Estimates, from a fitted model

Each compound, then its ML-estimated static dielectric constant
ZrMgLi2O4 | 16
cubic SrCl1.8F0.2 [Fm-3m, cubic] | 7.3
Ca2TiGe2O8 | 29
PbTi0.71Sn0.29O3 | 380
PbHf0.32Ti0.68O3 | 260
Ba3H2N6O19 | 5.8
Ba2DyNbCe0.0054La0.0126O6.04 | 41
Nb2ZrSrO8 | 32
PbTi0.93Hf0.07O3 | 120
AsBiO6Zn2 | 14
MoLi3NaO3 | 10
RbSiCoO4 | 6.5
SmO2 | 16
Ni0.98Nb0.02O | 12
CaSn(GeO3)3 | 9
LiAl(SO4)2 [C2/m] | 6.6
GaTbO3 | 16
orthorhombic VZrSmO6 [Pnma, orthorhombic] | 19
SeF4 | 7.0
Ba1.6Ca0.4La0.036InNbO6.05 | 32
MnTaMg2NO5 | 17
Ba2La0.036Y0.96NbIn0.04O6.054 | 41
CaCo0.92Al0.16Si1.82Ge0.1O6 | 8
GeHf3O8 | 19